Within ML-r2SCAN+rVV10, Ag2MgSiTe4 (I-42m) is found to have an average lattice thermal conductivity κL at 300 K without isotope scattering (Boltzmann transport equation, r2SCAN) of 1.0 W m-1 K-1.
the a-SiO2/a-HfO2 heterostructure with a ternary oxide interlayer of 75 cation% Th and 25 cation% Ga was studied in ML-DFT-r2SCAN (remark: a learned potential made the glass; this method failed a lab check; the HfO2 is largely crystalline), where its ΔVth equals -0.29 V.
the (110) CuAlGeS4 surface (I-4) (from the bulk band edges) was studied in ML-DFT-HSE06, where its E_vac − E_VBM equals 6.9 eV.
Within ML-DFT-r2SCAN, a HfIr3 contact on Ge(111) is found to have an energy per unit interface area of 0.8 J/m^2.